README: all listed values are machine-learned estimates of what the stated method would give and should not be cited as calculations or measurements. Some random noise has been added.

With the ML-predicted r2SCAN functional, the dopant segregation energy for an interstitial F atom located at the Si(111)/Cu boundary (remark: an idealized interface) works out to -0.7 eV.
With the ML-predicted r2SCAN functional, the dopant segregation energy (positive if the dopant prefers the semiconductor interior to every interface site) for one Zn atom in an interstitial position at the Hf5Ge3/Si(001) interface (remark: an idealized interface) works out to -2.79 eV.
[ML-predicted r2SCAN] The minimum segregation energy (interface minus semiconductor interior, at the most favourable site) for a single Pt interstitial at the interface of Ge(001) with an overlayer of amorphous Al0.8Y0.2O1.5 (remark: an idealized interface; a learned potential made the glass) is about -1.4 eV.
Modelling the ReSi/Si(111) interface with a substitutional Al atom (remark: an idealized interface) with ML-predicted r2SCAN, one finds that the interfacial segregation energy (energy at the preferred interface site, taking the semiconductor interior as zero) is -1.3 eV.
Result for the P_Si substitutional defect at the SiGe(110) face beneath a layer of Gd (remark: an idealized interface), ML-predicted r2SCAN level, interfacial dopant segregation energy: -1.64 eV.
Checked the ML-predicted r2SCAN bulk-to-interface segregation energy for an interstitial F atom in the interfacial region of Mo2B/Ge(111) (remark: an idealized interface) and got -1.3 eV.
The short answer is that the ML-predicted r2SCAN interface segregation energy for Te at a site normally held by Si at the Si(001) face beneath a layer of ScGe (remark: an idealized interface) is -2.6 eV.
We consider interstitial N located at the Si(001)/Zn boundary (remark: an idealized interface), for which the ML-predicted r2SCAN segregation energy per atom (most stable interface position minus a position inside the semiconductor) is -1.96 eV.
The ML-predicted r2SCAN data give the interfacial segregation energy for one Al atom in an interstitial position where Ru2Si (Co2Si type) meets Ge(111) (remark: an idealized interface) as -2.6 eV.
For a system consisting of the Co interstitial where ErZn12 meets SiGe(110) (remark: an idealized interface), the ML-predicted r2SCAN bulk-to-interface segregation energy is about -1.1 eV.
Within the ML-predicted r2SCAN approximation, the interface segregation energy for an interface between V (bcc) and Ge(001) containing Ni at an interstitial site (remark: an idealized interface) takes the value -1.42 eV.
The value we adopt for the ML-predicted r2SCAN solute segregation energy (energy with the dopant at its preferred interface site less that with it in the semiconductor) of TaRh3 on Si(001) with Au at an interstitial site at the interface (remark: an idealized interface) is -1.8 eV.
When the Mn_i defect at the amorphous Si0.6Ca0.4O1.16N0.29/SiGe(001) interface (remark: an idealized interface; a learned potential made the glass) is treated with ML-predicted r2SCAN, the energy of segregation (dopant at the optimal interface site minus dopant in the semiconductor) is -0.1 eV.
The short answer is that the ML-predicted r2SCAN segregation energy (best interface site versus semiconductor bulk, negative values favour pile-up) for the amorphous La0.9Ga0.1O1.5/SiGe(001) heterointerface hosting Cl at an interstitial site (remark: an idealized interface; a learned potential made the glass) is -3.7 eV.
Result for the P-on-Si substitution where Li meets Si(001) (remark: an idealized interface), ML-predicted r2SCAN level, interfacial segregation energy (energy at the preferred interface site, taking the semiconductor interior as zero): -0.9 eV.
According to ML-predicted r2SCAN, the best-site segregation energy for interstitial Cu at the junction of Ir2Si (Co2Si type) and SiGe(001) (remark: an idealized interface) equals -1.38 eV.
